Rough figures, taken from calculations and perturbed at random

crystal; symmetry; case; method; association energy (Fermi level at the conduction band minimum, energy cost of separating the pair) [eV]
monoclinic HfO2; #14; complex formed by N on the O site and Nb on the Hf site; approximate HSE06; -0.56